According to ML-HSE06, AgCu3TiTe4 (#215) has an estimated Eg of 1.67 eV.
At the ML-HSE06 level, Ba3NbO6 (P1) shows an estimated Eg of 2.16 eV.
At the ML-HSE06 level, AlHf7(P2Se7)8 (#1) shows an estimated Eg of 0.07 eV.
According to ML-HSE06, Ta2IrTe6 (#12) has an estimated Eg of 0.00 eV.